Machine-learning estimates, not calculations

monoclinic HfO2 in P21/c, Be-on-Hf substitution next to a Ta-on-Hf substitution by surrogate HSE06 hybrid DFT => binding energy E_b for (Be_Hf-Ta_Hf)[-1] formed from Be_Hf[-2] + Ta_Hf[+1] (positive means attraction) 0.74 eV
wurtzite GaN in P63mc, P on N's site next to Y on Ga's site by ML-estimated HSE06 hybrid DFT => binding energy E_b for (P_N-Y_Ga)[+1] formed from P_N[+1] + Y_Ga[0] (positive means attraction) -0.18 eV
monoclinic ZrO2 in P21/c, N-on-O substitution next to a Si-on-O substitution by surrogate HSE06 hybrid DFT => binding energy E_b for (N_O-Si_O)[-1] formed from N_O[-1] + Si_O[0] (positive means attraction) 1.08 eV
hexagonal La2O3, F-on-O substitution next to a Mn interstitial defect by ML-estimated HSE06 hybrid DFT => binding energy E_b for (F_O-Mn_i)[+5] formed from F_O[+1] + Mn_i[+4] (positive means attraction) -0.45 eV
alpha-quartz SiO2 in P3221, Al on Si's site next to interstitial Li by ML-HSE06 hybrid DFT => binding energy E_b for E_F at midgap (positive means attraction) 1.28 eV
monoclinic ZnGaInO4 in P2/m, Sn-on-Zn substitution next to a Ta-on-Zn substitution, long-range-ordered alloy by ML-HSE06 hybrid DFT => binding energy E_b for (Sn_Zn-Ta_Zn)[+1] formed from Sn_Zn[+1] + Ta_Zn[+1] + e⁻ (positive means attraction) 0 eV
4H-SiC, Be-on-Si substitution next to an Y-on-Si substitution by surrogate HSE06 hybrid DFT => binding energy E_b for (Be_Si-Y_Si)[-2] formed from Be_Si[-1] + Y_Si[-1] (positive means attraction) 0.39 eV
cubic GaAs, antisite Ga on the As sublattice next to a Lu-on-Ga substitution by ML-estimated HSE06 hybrid DFT => binding energy E_b for E_F at midgap (positive means attraction) 0.16 eV